According to ML-r2SCAN, NiBi in I4mm has an elastic constant C66 of 33.6 GPa.
According to ML-r2SCAN+rVV10, monoclinic Th₃Te₂Se₂ in C2/m, monoclinic has an elastic constant C33 of 85 GPa.